{"compound": "Y2ZrGeTe6", "space_group": "P-43n", "method": "ML-r2SCAN+rVV10", "direction-averaged phonon thermal conductivity of the isotopically pure crystal at 300 K from the Boltzmann transport equation with r2SCAN [W m⁻¹ K⁻¹]": 0.9}
{"compound": "BBrO3Sr2", "space_group": "P4/nbm, tetragonal", "system": "at 300 K", "method": "ML-r²SCAN", "κ_lat without phonon-isotope scattering [W m⁻¹ K⁻¹]": 2.3}
{"compound": "Ca2F6Mn", "space_group": "I4/mmm, tetragonal", "system": "at 300 K", "method": "ML-r2SCAN+U", "κ_lat without phonon-isotope scattering [W m⁻¹ K⁻¹]": 4}
{"compound": "Cd2Mg14OS7Se8", "space_group": "P-1, triclinic", "system": "at 300 K", "method": "ML-r2SCAN+rVV10", "κ_lat without phonon-isotope scattering [W m⁻¹ K⁻¹]": 2.6}
{"compound": "ordered Hg0.5Zn0.5O", "space_group": "Pna2_1, orthorhombic", "system": "temperature: 300", "method": "ML-r²SCAN", "direction-averaged phonon thermal conductivity of the isotopically pure crystal at 300 K from the Boltzmann transport equation with r2SCAN [W m⁻¹ K⁻¹]": 1.5}
{"compound": "Nb2O6Sn", "space_group": "P-1, triclinic", "system": "at 300 K", "method": "ML-r2SCAN+U", "κ_lat without phonon-isotope scattering [W m⁻¹ K⁻¹]": 2.7}
{"compound": "KO4SrV", "space_group": "Cmcm, orthorhombic", "system": "at 300 K", "method": "ML-r²SCAN", "κ_lat without phonon-isotope scattering [W m⁻¹ K⁻¹]": 1.9}
{"compound": "F6NiSrZn", "space_group": "P-31c, trigonal", "system": "at 300 K", "method": "ML-r2SCAN+U", "κ_lat without phonon-isotope scattering [W m⁻¹ K⁻¹]": 4}
{"compound": "O8SrZn7", "space_group": "Cm, monoclinic", "system": "at 300 K", "method": "ML-r²SCAN", "κ_lat without phonon-isotope scattering [W m⁻¹ K⁻¹]": 6}
{"compound": "P2SSe2", "space_group": "P-1, triclinic", "system": "at 300 K", "method": "ML-r2SCAN+rVV10", "κ_lat without phonon-isotope scattering [W m⁻¹ K⁻¹]": 1.5}
{"compound": "Na3P6Ra", "space_group": "P1, triclinic", "method": "ML-r²SCAN", "direction-averaged phonon thermal conductivity of the isotopically pure crystal at 300 K from the Boltzmann transport equation with r2SCAN [W m⁻¹ K⁻¹]": 0.7}
{"compound": "SSiTe", "space_group": "C2/m, monoclinic", "system": "at 300 K", "method": "ML-r²SCAN", "κ_lat without phonon-isotope scattering [W m⁻¹ K⁻¹]": 2.4}
{"compound": "LiSTeY", "space_group": "R3m, rhombohedral", "system": "at 300 K", "method": "ML-r2SCAN+rVV10", "κ_lat without phonon-isotope scattering [W m⁻¹ K⁻¹]": 2.8}
{"compound": "Ag2CdSiSe2S2", "space_group": "C2", "system": "at 300 K", "method": "ML-r²SCAN", "κ_lat without phonon-isotope scattering [W m⁻¹ K⁻¹]": 0.5}
{"compound": "GaK3S3", "space_group": "P2_1/c, monoclinic", "method": "ML-r2SCAN+rVV10", "direction-averaged phonon thermal conductivity of the isotopically pure crystal at 300 K from the Boltzmann transport equation with r2SCAN [W m⁻¹ K⁻¹]": 0.5}
{"compound": "SrIn4S7", "space_group": "Pmn21", "system": "at 300 K", "method": "ML-r²SCAN", "κ_lat without phonon-isotope scattering [W m⁻¹ K⁻¹]": 0.6}
{"compound": "BaO5Si2", "space_group": "P-1, triclinic", "system": "at 300 K", "method": "ML-r²SCAN", "κ_lat without phonon-isotope scattering [W m⁻¹ K⁻¹]": 2.4}
{"compound": "Y7Cu16FeO32", "space_group": "P1", "system": "at 300 K", "method": "ML-r2SCAN+U", "κ_lat without phonon-isotope scattering [W m⁻¹ K⁻¹]": 9}
{"compound": "BiLaO3", "space_group": "R3c, rhombohedral", "method": "ML-r²SCAN", "direction-averaged phonon thermal conductivity of the isotopically pure crystal at 300 K from the Boltzmann transport equation with r2SCAN [W m⁻¹ K⁻¹]": 2.4}
{"compound": "Sr13In7Bi10As", "space_group": "P3m1", "system": "at 300 K", "method": "ML-r2SCAN+rVV10", "κ_lat without phonon-isotope scattering [W m⁻¹ K⁻¹]": 1.0}
{"compound": "Al2CaS4", "space_group": "I4/m, tetragonal", "system": "temperature: 300", "method": "ML-r2SCAN+rVV10", "direction-averaged phonon thermal conductivity of the isotopically pure crystal at 300 K from the Boltzmann transport equation with r2SCAN [W m⁻¹ K⁻¹]": 3.0}
{"compound": "LaTiSbS6", "space_group": "P3", "method": "ML-r2SCAN+rVV10", "direction-averaged phonon thermal conductivity of the isotopically pure crystal at 300 K from the Boltzmann transport equation with r2SCAN [W m⁻¹ K⁻¹]": 1.9}
{"compound": "Ge2O6Re", "space_group": "P-31m, trigonal", "system": "at 300 K", "method": "ML-r²SCAN", "κ_lat without phonon-isotope scattering [W m⁻¹ K⁻¹]": 38}
{"compound": "BaO9Si3Zr", "space_group": "P-1, triclinic", "system": "temperature: 300", "method": "ML-r²SCAN", "direction-averaged phonon thermal conductivity of the isotopically pure crystal at 300 K from the Boltzmann transport equation with r2SCAN [W m⁻¹ K⁻¹]": 2.8}
{"compound": "BeLi2O4Ti", "space_group": "I-42m, tetragonal", "method": "ML-r²SCAN", "direction-averaged phonon thermal conductivity of the isotopically pure crystal at 300 K from the Boltzmann transport equation with r2SCAN [W m⁻¹ K⁻¹]": 23}
{"compound": "BaMgO7Si2Zn", "space_group": "P2_1, monoclinic", "method": "ML-r²SCAN", "direction-averaged phonon thermal conductivity of the isotopically pure crystal at 300 K from the Boltzmann transport equation with r2SCAN [W m⁻¹ K⁻¹]": 2.8}
{"compound": "C10H13Cl3S2Se", "space_group": "P-1, triclinic", "system": "temperature: 300", "method": "ML-r2SCAN+rVV10", "direction-averaged phonon thermal conductivity of the isotopically pure crystal at 300 K from the Boltzmann transport equation with r2SCAN [W m⁻¹ K⁻¹]": 1.1}
{"compound": "LaO4Ta", "space_group": "P2_1/c, monoclinic", "system": "temperature: 300", "method": "ML-r²SCAN", "direction-averaged phonon thermal conductivity of the isotopically pure crystal at 300 K from the Boltzmann transport equation with r2SCAN [W m⁻¹ K⁻¹]": 2.4}
{"compound": "GeRu", "space_group": "P2_13, cubic", "system": "at 300 K", "method": "ML-r²SCAN", "κ_lat without phonon-isotope scattering [W m⁻¹ K⁻¹]": 10}
{"compound": "Al2S4Sn3Te", "space_group": "P2_1/m, monoclinic", "system": "at 300 K", "method": "ML-r2SCAN+rVV10", "κ_lat without phonon-isotope scattering [W m⁻¹ K⁻¹]": 1.5}
{"compound": "Ba4CoO8Sb", "space_group": "Cmmm, orthorhombic", "system": "at 300 K", "method": "ML-r2SCAN+U", "κ_lat without phonon-isotope scattering [W m⁻¹ K⁻¹]": 4}
{"compound": "BiO3Tl", "space_group": "R3c, rhombohedral", "system": "at 300 K", "method": "ML-r²SCAN", "κ_lat without phonon-isotope scattering [W m⁻¹ K⁻¹]": 2.6}